Rough figures, taken from calculations and perturbed at random.

For the Sb-doped a-Ti0.50Ge0.50/Ge contact (sample 2, dopant on Ge site 1 in plane 4, with 4 Ge neighbors), the approximate r2SCAN (VASP, relaxed) change in electron barrier height (ΔΦB,n) is about -0.63 eV.
This section concerns the Ga-doped a-Co0.50Si0.50/Si contact (sample 3, dopant on Si site 4 in plane 3, with 4 Si neighbors), whose change in electron barrier height (ΔΦB,n) in approximate r2SCAN (VASP, unrelaxed) is about 0.5 eV.
This section concerns the C-on-Si substitution with 7 Ti and 2 Si neighbours in the film of the a-Ti0.62Si0.38-on-Si contact (site 7, sample 1), whose change in electron barrier height (ΔΦB,n) in approximate r2SCAN (Ansatz, on VASP's structure) is about -0.2 eV.
The change in electron barrier height (ΔΦB,n) that approximate r2SCAN (VASP, relaxed) assigns to the As-on-Si substitution with 5 Ti and 3 Si neighbours in the film of the a-Ti0.50Si0.50-on-Si contact (site 7, sample 11) is about -0.02 eV.
